Estimates from a network trained on simulations for known or invented materials.

ML-DFT (r2SCAN) run on La3Cr2Au (P-3m1) finished: interband ε2 at 3 eV = 10.2
ML-DFT (r2SCAN) run on BaCa2Al5InPd9 (P6/mmm) finished: interband ε2 at 3 eV = 6.52
ML-DFT (r2SCAN) run on NbMoGa6 (P4/mmm) finished: interband ε2 at 3 eV = 27.6
ML-DFT (r2SCAN) run on RhNi2Se4 (P-1, triclinic) finished: interband ε2 at 3 eV = 11.3
ML-DFT (r2SCAN) run on CoGa3Hf2 (Cmmm, orthorhombic) finished: interband ε2 at 3 eV = 16.9
ML-DFT (r2SCAN) run on Te2TaSn (Cmcm, orthorhombic) finished: interband ε2 at 3 eV = 13.7
ML-DFT (r2SCAN) run on V4Ru5Ir (P4/mmm) finished: interband ε2 at 3 eV = 32.2
ML-DFT (r2SCAN) run on Zr3Ti2Ag3 (P63/mcm) finished: interband ε2 at 3 eV = 11.1
ML-r2SCAN+rVV10 run on ScSi2Bi2 (I4/mmm, tetragonal) finished: interband ε2 at 3 eV = 20.0
ML-DFT (r2SCAN) run on AlGa14Sn (Amm2, orthorhombic) finished: interband ε2 at 3 eV = 5.98
ML-DFT (r2SCAN) run on TiSn4Cu5 (Pbam) finished: interband ε2 at 3 eV = 15.3
ML-DFT (r2SCAN) run on Zn14SrMg (P4/mmm, tetragonal) finished: interband ε2 at 3 eV = 9.9
ML-DFT (r2SCAN) run on Ir3Fe4Sb (Immm, orthorhombic) finished: interband ε2 at 3 eV = 20.6
ML-DFT (r2SCAN) run on Ga2Au2Ba (I4/mmm, tetragonal) finished: interband ε2 at 3 eV = 6.67
ML-r2SCAN+rVV10 run on AlLa6N2 (I4/mmm, tetragonal) finished: interband ε2 at 3 eV = 7.19
ML-DFT (r2SCAN) run on Al12HfLa8P7 (C2/m, monoclinic) finished: interband ε2 at 3 eV = 14.1